# Predictions of a model fitted to DFT for real and hypothetical materials

Ag(111) on MgTiO3(10−14) (ilmenite structure); ML-r2SCAN+rVV10 with HSE06 band edges; electron barrier: 1.20 eV
film of Cu3Au(111) on orthorhombic perovskite-type LaScO3(100); ML-r2SCAN+rVV10 with HSE06 band edges; electron barrier: 2.62 eV
Au(111) on Sr-ended SrHfO3(010) (orthorhombic perovskite structure); ML-r2SCAN+rVV10 with HSE06 band edges; electron barrier: 3.70 eV
Ir(111) on LiCl(001) (rock salt structure); ML-r2SCAN+rVV10 with HSE06 band edges; electron barrier: 4.62 eV
film of Pb(111) on X1 oxyorthosilicate-type La2SiO5(−101); ML-r2SCAN+rVV10 with HSE06 band edges; electron barrier: 2.78 eV
Zr(0001) on Na2O(111) (antifluorite structure); ML-r2SCAN+rVV10 with HSE06 band edges; electron barrier: 2.18 eV
film of RuAl(110) on orthorhombic perovskite-type LaScO3(100); ML-r2SCAN+rVV10 with HSE06 band edges; electron barrier: 2.31 eV
film of In(101) on fluorite-type PbF2(110); ML-r2SCAN+rVV10 with HSE06 band edges; electron barrier: 1.96 eV